Machine-learning estimates, not calculations

{"compound": "I41md NbP(103) on Im-3m K(110)", "method": "ML-estimated r²SCAN+rVV10", "work of separation W_sep [J m⁻²]": 1.04}
{"compound": "P213 CoSi(100) on Pm-3m KHgF3(100)", "method": "ML-estimated r²SCAN+rVV10", "remark": "this method failed a lab check: work of separation", "work of separation W_sep [J m⁻²]": 2.49}
{"compound": "tetragonal PbF4(001) on hexagonal BN(0001)", "method": "ML-estimated r²SCAN+rVV10", "work of separation W_sep [J m⁻²]": 0.45}
{"compound": "cubic SrTiO3(110) on rhombohedral CsICl2(01-12)", "method": "ML-estimated r²SCAN+rVV10", "work of separation W_sep [J m⁻²]": 0.42}
{"compound": "cubic ThN(100) on hexagonal Ti2GaC(0001)", "method": "ML-estimated r²SCAN+rVV10", "work of separation W_sep [J m⁻²]": 2.41}
{"compound": "cubic TlCl(110) on rhombohedral BiAlO3(11-20)", "method": "ML-estimated r²SCAN+rVV10", "work of separation W_sep [J m⁻²]": 0.77}
{"compound": "Fm-3m MgS(100) on Fm-3m KI(100)", "method": "ML-estimated r²SCAN+rVV10", "work of separation W_sep [J m⁻²]": 0.27}
{"compound": "tetragonal CaHBr(001) on cubic CdTe(110)", "method": "ML-estimated r²SCAN+rVV10", "work of separation W_sep [J m⁻²]": 0.17}
{"compound": "ZrC(110)/Au(111) interface", "method": "ML-estimated r²SCAN+rVV10", "remark": "this method has passed no lab check, and failed one on pairs that react", "work of separation W_sep [J m⁻²]": 2.97}
{"compound": "cubic VTc(110) on tetragonal CdSnAs2(110)", "method": "ML-estimated r²SCAN+rVV10", "remark": "this method failed a lab check: work of separation", "work of separation W_sep [J m⁻²]": 2.7}
{"compound": "hexagonal Ti3Se4(10-10) on tetragonal Nb5Si3(101)", "method": "ML-estimated r²SCAN+rVV10", "work of separation W_sep [J m⁻²]": 2.18}
{"compound": "hexagonal Tc(10-10) on orthorhombic PtSi(100)", "method": "ML-estimated r²SCAN+rVV10", "work of separation W_sep [J m⁻²]": 3.84}